Machine-learning estimates, not calculations

cubic ScAl3 (110) on top of monoclinic Cu2SiS3 (010) by surrogate r²SCAN+rVV10 (remark: this method failed a lab check: work of separation) => ideal work of separation 1.63 J m⁻²
Cmcm TiSi2(021) on Pnma ZrPtGe(001) by surrogate r²SCAN+rVV10 => ideal work of separation 3.04 J m⁻²
hexagonal VB2 (10-12) on top of cubic Ag (110) by surrogate r²SCAN+rVV10 => ideal work of separation 2.63 J m⁻²
orthorhombic MoGe2 (100) on top of hexagonal ZrTe (10-10) by surrogate r²SCAN+rVV10 => ideal work of separation 0.68 J m⁻²
orthorhombic Ru2Si (010) on top of monoclinic GdTaO4 (001) by surrogate r²SCAN+rVV10 (remark: this method failed a lab check: work of separation) => ideal work of separation 1.32 J m⁻²
I4/mcm CoSn2(101) on C2/m AlNbO4(110) by surrogate r²SCAN+rVV10 (remark: this method failed a lab check: work of separation) => ideal work of separation 0.56 J m⁻²
cubic Nb (110) on top of tetragonal Hf3Si2 (100) by surrogate r²SCAN+rVV10 => ideal work of separation 3.8 J m⁻²
cubic ThRh3 (100) on top of TaN (10-10) (P-6m2) by surrogate r²SCAN+rVV10 => ideal work of separation 3.34 J m⁻²
cubic NdTe (100) on top of hexagonal ScB2 (10-11) by surrogate r²SCAN+rVV10 => ideal work of separation 1.6 J m⁻²
rhombohedral Sb2Te3 (0001) on top of orthorhombic KCuO2 (110) by surrogate r²SCAN+rVV10 => ideal work of separation 0.22 J m⁻²
tetragonal Mo2B (211) on top of hexagonal Tc (0001) by surrogate r²SCAN+rVV10 => ideal work of separation 5.27 J m⁻²
Be (0001)–ZrN (001) (rock salt type) interface by surrogate r²SCAN+rVV10 (remark: this method has passed no lab check, and failed one on pairs that react) => ideal work of separation 2.28 J m⁻²